ML-r2SCAN+U gives MgPtGa2O6 (R3) (for T = 300 K) an isotopically pure κph of 13 W/(m K).
ML-r²SCAN gives ScFeO2 (P6_3/mmc) (for T = 300 K) an isotopically pure κph of 15 W/(m K).
ML-r2SCAN+rVV10 predicts that ordered Zn1.5Cd2.5Hg5CoTe10 (P-1) (for T = 300 K) has an isotopically pure κph of 0.6 W/(m K).
ML-r2SCAN+rVV10 predicts that Al3AsSe3 (R3m) (for T = 300 K) has an isotopically pure κph of 15 W/(m K).
ML-r²SCAN gives ZnCd2Hg3O6 (P-421c) a r2SCAN-BTE orientationally averaged lattice thermal conductivity at room temperature in the isotopically pure limit of 3.1 W/(m K).
ML-r2SCAN+rVV10 gives Rb2Ca(OH)6·2H2O (P2_1/c) (for T = 300 K) an isotopically pure κph of 1.1 W/(m K).
ML-r2SCAN+rVV10 gives Cu2CdSiS4 (P21/m) (at 300 K) an isotopically pure κph of 2.2 W/(m K).
ML-r2SCAN+rVV10 gives Mg2HgSe3 (Cc) a r2SCAN-BTE orientationally averaged lattice thermal conductivity at room temperature in the isotopically pure limit of 1.3 W/(m K).
ML-r2SCAN+U predicts that PbVSi2O6 (C2/c) (for T = 300 K) has an isotopically pure κph of 4 W/(m K).
ML-r²SCAN predicts that HfNCl (P4/nmm) (for T = 300 K) has an isotopically pure κph of 11 W/(m K).
ML-r2SCAN+rVV10 gives RaBe7Zn14SiSe24 (P-3m1) a r2SCAN-BTE orientationally averaged lattice thermal conductivity at room temperature in the isotopically pure limit of 3 W/(m K).
ML-r²SCAN predicts that FrTe3O6F (R-3) (at 300 K) has an isotopically pure κph of 1.0 W/(m K).
ML-r²SCAN predicts that Cs5SiSbP2 (P1) (temperature: 300) has a r2SCAN-BTE orientationally averaged lattice thermal conductivity at room temperature in the isotopically pure limit of 0.26 W/(m K).
ML-r²SCAN gives ordered YAgSe1.5Te0.5 (C2/m) (for T = 300 K) an isotopically pure κph of 0.9 W/(m K).
ML-r²SCAN gives In31SbO48 (R3) a r2SCAN-BTE orientationally averaged lattice thermal conductivity at room temperature in the isotopically pure limit of 6 W/(m K).
ML-r²SCAN predicts that MgSiAs2 (I-42d) (for T = 300 K) has an isotopically pure κph of 21 W/(m K).